SrSnTeO6 [P-31c] by ML-r²SCAN -> vibrational free energy F_vib at T = 298 K 41 meV per atom
Ba3Al2As2 [#71] by ML-r²SCAN -> vibrational free energy F_vib at T = 298 K -47 meV per atom
SrY2Se4 [#74] by ML-r²SCAN+rVV10 -> vibrational free energy F_vib at T = 298 K -38 meV per atom
RaMg2TiF8 [#65] by ML-r²SCAN+U -> vibrational free energy F_vib at T = 298 K 12 meV per atom
silver niobate [#148] by ML-r²SCAN -> vibrational free energy F_vib at T = 298 K 18 meV per atom
Na2Sb2S6 [#11] by ML-r²SCAN -> vibrational free energy F_vib at T = 298 K -24 meV per atom
ScCrP2O6 [#1] by ML-r²SCAN+U -> vibrational free energy F_vib at T = 298 K 61 meV per atom
CsIn(SeO3)2 [#62] by ML-r²SCAN -> vibrational free energy F_vib at T = 298 K 18 meV per atom
Ca4OBr6 [P63mc] by ML-r²SCAN+rVV10 -> vibrational free energy F_vib at T = 298 K -36 meV per atom
Sr(SH)2·2H2O [C2/m] by ML-r²SCAN -> vibrational free energy F_vib at T = 298 K 147 meV per atom
Sr2AuCu2FeO7 [#46] by ML-r²SCAN -> vibrational free energy F_vib at T = 298 K 21 meV per atom
FeInS3 [P63/mmc] by ML-r²SCAN+U -> vibrational free energy F_vib at T = 298 K -8 meV per atom
quaternary Heusler TiFeCoAl by ML-r²SCAN -> vibrational free energy F_vib at T = 298 K 26 meV per atom
Na4MgBr6 [#44] by ML-r²SCAN+rVV10 -> vibrational free energy F_vib at T = 298 K -52 meV per atom
LiAgF4 [#140] by ML-r²SCAN+rVV10 -> vibrational free energy F_vib at T = 298 K 19 meV per atom
Sr6Lu4Ge11O34 [Pmm2] by ML-r²SCAN -> vibrational free energy F_vib at T = 298 K 38 meV per atom
Mg2TeS [P-4m2] by ML-r²SCAN -> vibrational free energy F_vib at T = 298 K -14 meV per atom
MnIn3As5P2 [#7] by ML-r²SCAN -> vibrational free energy F_vib at T = 298 K -27 meV per atom
SrGa4 [I4/mmm] by ML-r²SCAN -> vibrational free energy F_vib at T = 298 K -41 meV per atom
Ge2SeO3 [#156] by ML-r²SCAN+rVV10 -> vibrational free energy F_vib at T = 298 K 27 meV per atom
FeIn2SnO6 [#146] by ML-r²SCAN+U -> vibrational free energy F_vib at T = 298 K 34 meV per atom
CaAl2Se2Te2 [Cccm] by ML-r²SCAN -> vibrational free energy F_vib at T = 298 K -32 meV per atom
MgZr(AsO4)2 [#119] by ML-r²SCAN -> vibrational free energy F_vib at T = 298 K 53 meV per atom
potassium hexafluorohafnate [#164] by ML-r²SCAN -> vibrational free energy F_vib at T = 298 K -10 meV per atom
CaTiSeO6 [#163] by ML-r²SCAN -> vibrational free energy F_vib at T = 298 K 54 meV per atom
TiNi2Sb3S3 [P21212] by ML-r²SCAN -> vibrational free energy F_vib at T = 298 K -12 meV per atom
CaYAlTe3 [P21/m] by ML-r²SCAN+rVV10 -> vibrational free energy F_vib at T = 298 K -45 meV per atom
Rb3ScSb2 [Ibam] by ML-r²SCAN+rVV10 -> vibrational free energy F_vib at T = 298 K -76 meV per atom
BiSbO3 [#14] by ML-r²SCAN+rVV10 -> vibrational free energy F_vib at T = 298 K 9 meV per atom
BaGa(BO3)F2 [P63/m] by ML-r²SCAN -> vibrational free energy F_vib at T = 298 K 47 meV per atom
TlIn3As2S2 [P-4m2] by ML-r²SCAN+rVV10 -> vibrational free energy F_vib at T = 298 K -46 meV per atom
P2SeO2 [#14] by ML-r²SCAN+rVV10 -> vibrational free energy F_vib at T = 298 K 33 meV per atom